Machine-learning estimates, not calculations

P-3m1 CaCd2Sb2(10-11) on P42/mnm TiO2(100) by surrogate r2SCAN+rVV10 => ideal work of separation (W_sep) 0.61 J m⁻²
tantalum diboride (0001) (P6/mmm) on palladium ditelluride (0001) (P-3m1) by surrogate r2SCAN+rVV10 => ideal work of separation (W_sep) 2.74 J m⁻²
LiGa(100) (Fd-3m) on calcium bromide (010) (Pnnm) by surrogate r2SCAN+rVV10 (remark: this method failed a lab check: work of separation) => ideal work of separation (W_sep) 0.37 J m⁻²
dysprosium(10-10) (P63/mmc) on Gd3GaO6(110) (Cmc21) by surrogate r2SCAN+rVV10 (remark: this method failed a lab check: work of separation) => ideal work of separation (W_sep) 1.98 J m⁻²
palladium silicide (11-21) (P-62m) on germanium selenide (100) (Pnma) by surrogate r2SCAN+rVV10 (remark: this method failed a lab check: work of separation) => ideal work of separation (W_sep) 0.88 J m⁻²
I41/amd TbPO4(100) on P63/mmc MoTe2(0001) by surrogate r2SCAN+rVV10 => ideal work of separation (W_sep) 0.35 J m⁻²
Pm-3n V3Sb(100) on I4/m Ti5Te4(100) by surrogate r2SCAN+rVV10 => ideal work of separation (W_sep) 1.53 J m⁻²
chromium aluminum carbide (0001) (P63/mmc) on lanthanum hexaboride (111) (Pm-3m) by surrogate r2SCAN+rVV10 => ideal work of separation (W_sep) 4.08 J m⁻²
dimolybdenum carbide (101) (Pbcn) on rubidium hexachloroplatinate (111) (Fm-3m) by surrogate r2SCAN+rVV10 (remark: this method failed a lab check: work of separation) => ideal work of separation (W_sep) 1.44 J m⁻²
yttrium phosphate (110) (I41/amd) on BaHfN2(001) (P4/nmm) by surrogate r2SCAN+rVV10 => ideal work of separation (W_sep) 0.52 J m⁻²
magnesium chloride (0001) (P-3m1) on magnesium hydride (100) (P42/mnm) by surrogate r2SCAN+rVV10 => ideal work of separation (W_sep) 0.13 J m⁻²
LaOS(110) (Cmce) on xenon(100) (Fm-3m) by surrogate r2SCAN+rVV10 => ideal work of separation (W_sep) 0.17 J m⁻²
cesium hexafluorogermanate (110) (Fm-3m) on germanium dioxide (110) (P42/mnm) by surrogate r2SCAN+rVV10 => ideal work of separation (W_sep) 0.39 J m⁻²
P-6m2 WN(10-10) on Fm-3m CoSi2(110) by surrogate r2SCAN+rVV10 => ideal work of separation (W_sep) 2.01 J m⁻²
tungsten disulfide (0001) (P63/mmc) on tin selenide (100) (Pnma) by surrogate r2SCAN+rVV10 => ideal work of separation (W_sep) 0.37 J m⁻²
tungsten mononitride (10-10) (P-6m2) on AgScSe2(10-10) (P-3m1) by surrogate r2SCAN+rVV10 (remark: this method failed a lab check: work of separation) => ideal work of separation (W_sep) 0.43 J m⁻²
MgMoN2(10-12) (P63/mmc) on copper(I) bromide (110) (F-43m) by surrogate r2SCAN+rVV10 => ideal work of separation (W_sep) 0.76 J m⁻²
Ta4AlC3(0001) (P63/mmc) on AgScO2(11-20) (R-3m) by surrogate r2SCAN+rVV10 (remark: this method failed a lab check: work of separation) => ideal work of separation (W_sep) 2.61 J m⁻²
Pm-3m FeRh(110) on Fm-3m TiN(100) by surrogate r2SCAN+rVV10 => ideal work of separation (W_sep) 2.59 J m⁻²
Pm-3n Nb3Au(110) on Pnnm CrB4(100) by surrogate r2SCAN+rVV10 => ideal work of separation (W_sep) 6 J m⁻²
silver(111)/scheelite-type lead tungstate (001) by surrogate r2SCAN+rVV10 (remark: this method failed a lab check: a work of adhesion's change between two substrates) => separation work 0.58 J m⁻²
alumina(01-12) (R-3c) on strontium fluoride (111) (Fm-3m) by surrogate r2SCAN+rVV10 => ideal work of separation (W_sep) 1.4 J m⁻²
B13C2(01-12) (R-3m) on yttrium disilicide (101) (I41/amd) by surrogate r2SCAN+rVV10 => ideal work of separation (W_sep) 2.93 J m⁻²
zirconium(0001)/ζ-Fe2N-type dimolybdenum carbide (110) by surrogate r2SCAN+rVV10 (remark: this method has passed no lab check, and failed one on pairs that react) => separation work 4.81 J m⁻²
zirconia(110) (Fm-3m) on sodium bromide (110) (Fm-3m) by surrogate r2SCAN+rVV10 => ideal work of separation (W_sep) 0.52 J m⁻²
pentaniobium trisilicide (101) (I4/mcm) on PtCoO2(0001) (R-3m) by surrogate r2SCAN+rVV10 => ideal work of separation (W_sep) 6.34 J m⁻²
trinickel diselenide (01-12) (R32) on aluminum antimonide (110) (F-43m) by surrogate r2SCAN+rVV10 (remark: this method failed a lab check: work of separation) => ideal work of separation (W_sep) 1.31 J m⁻²
titanium trialuminide (101) (I4/mmm) on indium arsenide (110) (F-43m) by surrogate r2SCAN+rVV10 (remark: this method failed a lab check: work of separation) => ideal work of separation (W_sep) 1.97 J m⁻²
palladium(111)/Ti-terminated 211 MAX-type titanium tin carbide (0001) by surrogate r2SCAN+rVV10 (remark: this method has passed no lab check, and failed one on pairs that react) => separation work 5.48 J m⁻²
Ni(111) on LaInO3(010) (orthorhombic perovskite structure) by surrogate r2SCAN+rVV10 (remark: this method failed a lab check: a work of adhesion's change between two substrates) => separation work 2.2 J m⁻²
Fddd RuGa2(010) on P-3m1 CaZn2As2(0001) by surrogate r2SCAN+rVV10 => ideal work of separation (W_sep) 1.6 J m⁻²
tricalcium tungstate (10-1) (P21/c) on zinc gallate (110) (Fd-3m) by surrogate r2SCAN+rVV10 => ideal work of separation (W_sep) 2.42 J m⁻²